formula, method, remark, W_sep [J m-2]
R-3c Ti2O3(01-12) on Fm-3m SrF2(111), ML-r2SCAN+rVV10, this method failed a lab check, 0.99
cubic YN(100) grown on trigonal CaZn2As2(10-11), ML-r2SCAN+rVV10, this method failed a lab check, 0.92
tetragonal V8N(100) grown on monoclinic ScTaO4(010), ML-r2SCAN+rVV10, this method failed a lab check, 2.39
trigonal BaMg2Bi2(10-11) grown on cubic BaO(100), ML-r2SCAN+rVV10, this method failed a lab check, 0.80
P63/mmc TiSe(10-10) on F-43m ZnSe(110), ML-r2SCAN+rVV10, this method failed a lab check, 0.50
"B20 PdGa(100) grown on cubic Rb2O(100), lattice match 2", ML-r2SCAN+rVV10, this method failed a lab check, 0.53
α-MoB(001) grown on cubic GaSb(100), ML-r2SCAN+rVV10, this method failed a lab check, 1.99
trigonal GeO2(10-10) grown on trigonal HfSe2(0001), ML-r2SCAN+rVV10, this method failed a lab check, 0.33
"Fm-3m Pt(111) on Pm-3m FeRh(110), fit 3", ML-r2SCAN+rVV10, this method failed a lab check, 4.60
bcc W(110) grown on rhombohedral MoB2(01-12), ML-r2SCAN+rVV10, this method failed a lab check, 5.07
P63/mmc NiAs(10-10) on P21/m Ta2Se3(10-1), ML-r2SCAN+rVV10, this method failed a lab check, 0.47
"Fm-3m HfC(100) on I-42d SiO2(101), fit 3", ML-r2SCAN+rVV10, this method failed a lab check, 1.89
P212121 BaGeO3(001) on Fd-3m Si(100), ML-r2SCAN+rVV10, this method failed a lab check, 1.09
orthorhombic Sr2Si(001) grown on cubic PbTe(110), ML-r2SCAN+rVV10, this method failed a lab check, 1.12
P21/m HfTe3(001) on Pnnm FeP2(101), ML-r2SCAN+rVV10, this method failed a lab check, 0.91
hexagonal WN(10-10) grown on tetragonal HfH2(101), ML-r2SCAN+rVV10, this method failed a lab check, 2.65
P4mm PbTiO3(100) on F-43m AlAs(110), ML-r2SCAN+rVV10, this method failed a lab check, 1.04
hexagonal WC(11-20) grown on hexagonal MoSe2(0001), ML-r2SCAN+rVV10, this method failed a lab check, 1.06
CsCl-type TbZn(100) grown on orthorhombic CaCl2(010), ML-r2SCAN+rVV10, this method failed a lab check, 0.75
cubic MnSe(100) grown on orthorhombic Sb2S3(100), ML-r2SCAN+rVV10, this method failed a lab check, 0.36
I-42d CuInSe2(110) on P6222 NbGe2(0001), ML-r2SCAN+rVV10, this method failed a lab check, 1.39
orthorhombic BaTiO3(100) grown on hexagonal Na3As(0001), ML-r2SCAN+rVV10, this method failed a lab check, 1.20
Fd-3m La2Zr2O7(110) on F-43m GaN(110), ML-r2SCAN+rVV10, this method failed a lab check, 1.10
cubic TmAu(110) grown on tetragonal LaOF(100), ML-r2SCAN+rVV10, this method failed a lab check, 1.52
monoclinic AlWO4(20-1) grown on hexagonal Nb2AlC(0001), ML-r2SCAN+rVV10, this method failed a lab check, 2.92
Fm-3m Co2MnSi(110) on Cmcm Ta3N5(001), ML-r2SCAN+rVV10, this method failed a lab check, 2.21
cubic La2Hf2O7(110) grown on GaSe(0001) [P6_3/mmc], ML-r2SCAN+rVV10, this method failed a lab check, 0.25
B2 HoRh(111) grown on cubic NaBr(100), ML-r2SCAN+rVV10, this method failed a lab check, 0.70
tetragonal ZrO2(100) grown on rock-salt LiF(100), ML-r2SCAN+rVV10, this method failed a lab check, 0.77
hexagonal Hf(0001) grown on cubic CdTe(110), ML-r2SCAN+rVV10, this method failed a lab check, 1.88
hexagonal Si3N4(10-10) grown on chalcopyrite CuInTe2(110), ML-r2SCAN+rVV10, this method failed a lab check, 1.17
tetragonal BiOF(001) grown on antiperovskite Sr3BiN(100), ML-r2SCAN+rVV10, this method failed a lab check, 1.13